Within ML-r2SCAN, trigonal Al$_4$MnFeY$_2$ (P3m1) is found to have a log moment slope with log volume of 0.81. orthorhombic AlFe$_2$YN (Cmcm) was studied in ML-r2SCAN, where its log moment slope with log volume equals 1.01. Within ML-r2SCAN, orthorhombic SnVSc (Imma) is found to have a log moment slope with log volume of 1.18. Within ML-r2SCAN, tetragonal RuNi$_2$MgC (P4/mmm) is found to have a log moment slope with log volume of 3.67. Within ML-r²SCAN+rVV10, hexagonal RuSr$_6$As$_2$ (P$\bar{6}$2m) is found to have a log moment slope with log volume of 1.35. Within ML-r²SCAN+U, triclinic Mo$_{16}$V$_2$SrO$_{49}$ (P1) is found to have a log moment slope with log volume of 0.10. Within ML-r²SCAN+U, Cr3Si4O12 (P-1) is found to have a log moment slope with log volume of 0.09. Within ML-r2SCAN, YRu2Au2 (P-3m1) is found to have a log moment slope with log volume of 3.21. Within ML-r²SCAN+U, orthorhombic VInO$_3$ (Pcca) is found to have a log moment slope with log volume of 0.19. Within ML-r2SCAN, tetragonal Pt$_9$AuMn$_2$ (P4/mmm) is found to have a log moment slope with log volume of 0.46. cubic GaNiMnTi (F$\bar{4}$3m) was studied in ML-r2SCAN, where its log moment slope with log volume equals 1.75. tetragonal Ru$_9$Mo$_{12}$Fe$_3$Al$_2$Ca$_6$ (I4/m) was studied in ML-r2SCAN, where its log moment slope with log volume equals 1.70. AgMn2S4 (Fd-3m) was studied in ML-r²SCAN+rVV10, where its log moment slope with log volume equals 0.70. Ru2PtO (R-3m) was studied in ML-r2SCAN, where its log moment slope with log volume equals 6.17. Within ML-r2SCAN, V14Cr8Si2Pt5W (P4/mmm) is found to have a log moment slope with log volume of 4.82. Within ML-r2SCAN, Mn5ZrGa3 (P63/mcm) is found to have a log moment slope with log volume of 0.83.